Machine-learning estimates, not calculations

Q: What does estimated r2SCAN+rVV10 give for Pm-3m NbIr3(100) on Fm-3m TaC(100)?
A: The work of separation is 3.83 J m⁻².

Task: estimate the estimated r2SCAN+rVV10 result for P-1 Te3SeO8(001) on P42/nmc HfO2(101).
Answer: work of separation 0.71 J m⁻²

Q: What does estimated r2SCAN+rVV10 give for an orthorhombic YGe(001)/hexagonal tungsten diselenide (0001) junction (remark: this method failed a lab check: work of separation)?
A: The work of separation is 0.65 J m⁻².

Q: What does estimated r2SCAN+rVV10 give for a β-Mo$_2$N(001)/orthorhombic scandium monosilicide (111) junction?
A: The work of separation is 3.07 J m⁻².

Q: What does estimated r2SCAN+rVV10 give for Fm-3m ZrC(100) on I4/mmm Sr2TiO4(110) (remark: this method failed a lab check: work of separation)?
A: The work of separation is 1.5 J m⁻².

Q: What does estimated r2SCAN+rVV10 give for a rhombohedral barium hexafluorotitanate (10$\bar{1}$0)/trigonal CaCd$_2$P$_2$(0001) junction?
A: The work of separation is 0.33 J m⁻².

Task: estimate the estimated r2SCAN+rVV10 result for a tetragonal MnIr(110)/rock-salt lithium fluoride (100) junction (remark: this method failed a lab check: work of separation).
Answer: work of separation 0.52 J m⁻²

Task: estimate the estimated r2SCAN+rVV10 result for a tetragonal CuAu(101)/tetragonal actinium oxychloride (001) junction (remark: this method failed a lab check: work of separation).
Answer: work of separation 0.55 J m⁻²